Machine-learning estimates, not calculations

When cubic LaSn3(111) on top of cubic C(111) is calculated with surrogate r2SCAN+rVV10 (remark: this method failed a lab check: work of separation), the ideal work of separation is 3.65 J m-2.

We ran surrogate r2SCAN+rVV10 on cubic YbHg(111) on top of rhombohedral NdAlO3(0001) (remark: this method failed a lab check: work of separation) and found that its ideal work of separation is 1.55 J m-2.

We ran surrogate r2SCAN+rVV10 on cubic ZrB12(100) on top of cubic ZrW2(110) and found that its ideal work of separation is 5.62 J m-2.

When hexagonal Hf(0001) on top of orthorhombic TaIrTe4(001) is calculated with surrogate r2SCAN+rVV10, the ideal work of separation is 1.7 J m-2.

When orthorhombic TcP3(100) on top of rhombohedral B6As(0001) is calculated with surrogate r2SCAN+rVV10, the ideal work of separation is 3.95 J m-2.

When orthorhombic ScGe(111) on top of trigonal Tm2O2S(0001) is calculated with surrogate r2SCAN+rVV10 (remark: this method failed a lab check: work of separation), the ideal work of separation is 1.52 J m-2.

When cubic LaH2(110) on top of cubic ZnGa2O4(110) is calculated with surrogate r2SCAN+rVV10 (remark: this method failed a lab check: work of separation), the ideal work of separation is 2.91 J m-2.

We ran surrogate r2SCAN+rVV10 on the Pd(001)/MgTiO3(10−14) interface (remark: this method failed a lab check: a work of adhesion's change between two substrates) and found that its ideal work of separation is 1.12 J m-2.

When Ibam SiS2(100) on P63/mmc InGaO3(0001) is calculated with surrogate r2SCAN+rVV10, the ideal work of separation is 0.19 J m-2.

We ran surrogate r2SCAN+rVV10 on orthorhombic ZrTe5(010) on top of hexagonal PtSb(10-11) and found that its ideal work of separation is 0.84 J m-2.

When the Sn(100)/Na2O(111) interface is calculated with surrogate r2SCAN+rVV10 (remark: this method failed a lab check: a work of adhesion's change between two substrates), the ideal work of separation is 0.43 J m-2.

We ran surrogate r2SCAN+rVV10 on orthorhombic InS(010) on top of cubic NbRuSb(110) and found that its ideal work of separation is 2 J m-2.

We ran surrogate r2SCAN+rVV10 on Fm-3m LaTe(100) on P42/mnm CoGa3(001) and found that its ideal work of separation is 1.82 J m-2.

When cubic Cs(110) on top of trigonal Li2CeP2(10-11) is calculated with surrogate r2SCAN+rVV10 (remark: this method failed a lab check: work of separation), the ideal work of separation is 0.59 J m-2.

We ran surrogate r2SCAN+rVV10 on tetragonal PtS(100) on top of cubic SrF2(111) and found that its ideal work of separation is 0.59 J m-2.

When cubic Ir3Ge7(100) on top of tetragonal FeNi(001) is calculated with surrogate r2SCAN+rVV10, the ideal work of separation is 3.18 J m-2.

When tetragonal Ti4O5(001) on top of cubic K2PtCl6(100) is calculated with surrogate r2SCAN+rVV10 (remark: this method failed a lab check: work of separation), the ideal work of separation is 1.52 J m-2.

When Im-3m Fe(111) on P41212 Ti5Si4(100) is calculated with surrogate r2SCAN+rVV10, the ideal work of separation is 4.5 J m-2.

When hexagonal YB2(10-11) on top of orthorhombic ScAlN2(010) [wurtzite (10-10)] is calculated with surrogate r2SCAN+rVV10 (remark: this method failed a lab check: work of separation), the ideal work of separation is 3.01 J m-2.

When hexagonal Na3P(0001) on top of hexagonal MoSe2(0001) is calculated with surrogate r2SCAN+rVV10, the ideal work of separation is 0.41 J m-2.

When rhombohedral Ba3As2O8(0001) on top of hexagonal K3P(10-10) is calculated with surrogate r2SCAN+rVV10, the ideal work of separation is 0.83 J m-2.

When trigonal PtTe2(0001) on top of hexagonal AlB2(0001) is calculated with surrogate r2SCAN+rVV10, the ideal work of separation is 0.74 J m-2.

When trigonal HfTe2(0001) on top of tetragonal HfGeO4(001) is calculated with surrogate r2SCAN+rVV10 (remark: this method failed a lab check: work of separation), the ideal work of separation is 0.3 J m-2.

We ran surrogate r2SCAN+rVV10 on hexagonal VB2(10-11) on top of TaN(10-10) [P-6m2] and found that its ideal work of separation is 2.09 J m-2.